Rough figures, taken from calculations and perturbed at random.

With approximate HSE06, the binding energy of the complex for Al_Zn¹⁺ + V_Zn¹⁻ → (Al_Zn–V_Zn)⁰ (positive = bound) for an Al atom occupying a Zn lattice site adjacent to a Zn monovacancy in cubic ZnSe is about 0.7 eV.
The value we adopt for the approximate HSE06 binding energy of the complex for neutral defects (positive = bound) of a Mg atom occupying a Zn lattice site adjacent to a N atom occupying an O lattice site in wurtzite ZnO (P6₃mc) is -0.21 eV.
With approximate r2SCAN, the ΔEm for 3D migration for migration of the F interstitial in Co (P6₃/mmc, hcp) is 0.70 eV.
Result for a vacancy of Sn next to interstitial H in alpha-SnO (P4/nmm), approximate HSE06 level, binding energy of the complex for neutral defects (positive = bound): about 2.17 eV.
Approximate HSE06+SOC segregation energy E_seg from the bulk for the Si₀.₅Ge₀.₅/amorphous Ti₀.₆₂(Si,Ge)0.38 interface (sample 1) with Ga in place of Si at site 1 of layer 4 (neighboring atoms: 2 Ge and 2 Si): about -0.3 eV.
For the interfacial segregation energy relative to bulk AlAs of F_i at the AlAs/GaAs(001) heterointerface (impurity sheet density 1.56×10¹⁴ cm⁻²), approximate r2SCAN yields about -0.2 eV.
Next is AlSi on amorphous Al2O3 (remark: a learned potential made the glass), where approximate r2SCAN puts the work of separation with slabs frozen at the interface geometry at 1.93 J m-2.
Our approximate HSE06 estimate of the migration energy barrier along the [1 2 1̄] direction for migration of the Ni interstitial in LaAlO₃ (R3̄c, rhombohedral, doubly positive) (remark: At the highest saddle the closed shell isn't the lowest electronic state; If the spin changes on the way, to 2 unpaired electrons, the barrier in r2SCAN could be as low as 2.36 eV; If the spin changes on the way, to 2 unpaired electrons, the barrier in HSE06 could be as low as 2.08 eV) is 2.8 eV.
Next is an Al atom occupying a Zn lattice site adjacent to a Zn monovacancy in zinc-blende ZnS (F4̄3m), where approximate HSE06 puts the binding energy of the complex for neutral defects (positive = bound) at 2.80 eV.
In the approximate HSE06 description of Be on Si's site next to O on C's site in 4H-SiC (P63mc), the binding energy of the complex for Be_Si²⁻ + O_C²⁺ → (Be_Si–O_C)⁰ (positive = bound) is about 3.6 eV.
This section concerns the β-(Al₀.₆₂₅Ga₀.₃₇₅)₂O₃/β-Al₁.₂₅In₀.₂₅Ga₀.₅O₃ heterojunction, coherently strained to (010)-oriented β-Al₁.₂₅In₀.₂₅Ga₀.₅O₃ (remark: this method failed a lab check: barrier for holes), whose band offset VBM(β-Al₁.₂₅Ga₀.₇₅O₃) − VBM(β-Al₁.₂₅In₀.₂₅Ga₀.₅O₃) in approximate dielectric-dependent hybrid+SOC is about 0.0 eV.
